Machine-learning estimates, not calculations

Cl on O's site next to Sr on Cu's site in Cu2O (space group Pn-3m) was studied in ML-estimated HSE06, where its binding energy Eb (neutral pair from neutral constituents, energy cost of separating the pair) equals 1.72 eV.

Within estimated HSE06, substitutional Ga on the Si site neighboring substitutional Te on the O site in alpha-quartz SiO2 (space group P3_221) is found to have a binding energy Eb (Fermi level in the middle of the gap, energy cost of separating the pair) of 0.63 eV.

Li on Al's site next to a vacancy of O in theta-Al2O3 (space group C2/m) was studied in estimated HSE06, where its binding energy Eb ((Li_Al–V_O)²⁻ formed from Li_Al²⁻ + V_O⁰, energy cost of separating the pair) equals 0.45 eV.

Within ML-HSE06, substitutional Ca on the Zn site neighboring substitutional In on the Zn site in wurtzite ZnO (space group P6_3mc) is found to have a binding energy Eb (Fermi level at the conduction band minimum, energy cost of separating the pair) of 0.01 eV.

Substitutional Al on the Sc site neighboring Ni at an interstitial site in cubic Sc2O3 (space group Ia-3) was studied in ML-predicted HSE06, where its binding energy Eb (Fermi level at the conduction band minimum, energy cost of separating the pair) equals 0.62 eV.

Within ML-estimated HSE06, substitutional Re on the B site neighboring substitutional Zn on the B site in c-BAs is found to have a binding energy Eb (Fermi level at the valence band maximum, energy cost of separating the pair) of 0.69 eV.

Within ML-predicted HSE06, substitutional Cl on the O site neighboring Cl at an interstitial site in α-SnO is found to have a binding energy Eb ((Cl_O–Cl_i)⁰ formed from Cl_O⁺ + Cl_i⁻, energy cost of separating the pair) of 0.49 eV.

Substitutional As on the Ga site neighboring substitutional C on the Ga site in alpha-GaN was studied in ML-predicted HSE06, where its binding energy Eb (Fermi level at the valence band maximum, energy cost of separating the pair) equals -0.28 eV.

Substitutional O on the Se site neighboring substitutional Si on the W site in 2H-WSe2 was studied in ML-estimated HSE06, where its binding energy Eb ((O_Se–Si_W)⁻ formed from O_Se⁰ + Si_W⁻, energy cost of separating the pair) equals 0.2 eV.

Within ML-predicted HSE06, Fe at an interstitial site neighboring O at an interstitial site in diamond cubic Si is found to have a binding energy Eb (neutral pair from neutral constituents, energy cost of separating the pair) of 0.43 eV.

Within estimated HSE06, Ge on Hf's site next to Na on Hf's site in HfZrO4 (space group Pc) (an ordered alloy) is found to have a binding energy Eb (Fermi level at the host's own trapped hole's level, energy cost of separating the pair) of 0.21 eV.

Hf on Ga's site next to Ti on Ga's site in zinc-blende GaAs (space group F-43m) was studied in ML-HSE06, where its binding energy Eb (Fermi level at the valence band maximum, energy cost of separating the pair) equals -0.23 eV.

Within estimated HSE06, Cu at an interstitial site neighboring interstitial Si in 3C-SiC (space group F-43m) is found to have a binding energy Eb (Fermi level at the valence band maximum, energy cost of separating the pair) of -0.62 eV.

Within ML-predicted HSE06, substitutional Ni on the In site neighboring Cr at an interstitial site in CuAu-I ordered In0.5Ga0.5As (space group P-4m2) (ordered mixed crystal) is found to have a binding energy Eb (neutral pair from neutral constituents, energy cost of separating the pair) of 1.11 eV.

Substitutional C on the S site neighboring substitutional La on the W site in 2H-WS2 (space group P6_3/mmc) was studied in surrogate HSE06, where its binding energy Eb ((C_S–La_W)⁻ formed from C_S⁰ + La_W⁻, energy cost of separating the pair) equals 0.81 eV.

Within estimated HSE06, substitutional La on the Hf site neighboring F at an interstitial site in monoclinic HfO2 is found to have a binding energy Eb ((La_Hf–F_i)⁰ formed from La_Hf⁰ + F_i⁰, energy cost of separating the pair) of 1.79 eV.

Within ML-estimated HSE06, Be on Al's site next to Cl on N's site in wurtzite AlN (space group P63mc) is found to have a binding energy Eb ((Be_Al–Cl_N)⁻ formed from Be_Al⁻ + Cl_N⁰, energy cost of separating the pair) of 1.17 eV.

Substitutional Cd on the B site neighboring substitutional Ti on the B site in h-BN was studied in ML-predicted HSE06, where its binding energy Eb ((Cd_B–Ti_B)⁰ formed from Cd_B⁻ + Ti_B⁺, energy cost of separating the pair) equals 1.46 eV.

Within ML-HSE06, substitutional Y on the Si site neighboring the N vacancy in beta-Si3N4 is found to have a binding energy Eb ((Y_Si–V_N)²⁻ formed from Y_Si⁻ + V_N⁻, energy cost of separating the pair) of 1.34 eV.

Within ML-HSE06, substitutional Si on the La site neighboring H at an interstitial site in hexagonal La2O3 is found to have a binding energy Eb ((Si_La–H_i)⁰ formed from Si_La⁺ + H_i⁻, energy cost of separating the pair) of 1.08 eV.

Within surrogate HSE06, substitutional Li on the Ti site neighboring substitutional Si on the Ti site in rutile TiO2 is found to have a binding energy Eb ((Li_Ti–Si_Ti)⁻ formed from Li_Ti⁻ + Si_Ti⁰, energy cost of separating the pair) of 0.37 eV.

Ag on Al's site next to interstitial F in rhombohedral LaAlO3 (space group R-3c) was studied in surrogate HSE06, where its binding energy Eb ((Ag_Al–F_i)²⁻ formed from Ag_Al⁻ + F_i⁻, energy cost of separating the pair) equals 0.51 eV.

Substitutional Al on the Ge site neighboring substitutional Mg on the Ge site in argutite (GeO2) was studied in ML-predicted HSE06, where its binding energy Eb ((Al_Ge–Mg_Ge)³⁻ formed from Al_Ge⁻ + Mg_Ge²⁻, energy cost of separating the pair) equals -0.84 eV.

Substitutional In on the Mg site neighboring substitutional Te on the O site in MgO (space group Fm-3m) was studied in ML-predicted HSE06, where its binding energy Eb ((In_Mg–Te_O)⁻ formed from In_Mg⁰ + Te_O⁰ + e⁻, energy cost of separating the pair) equals 0.57 eV.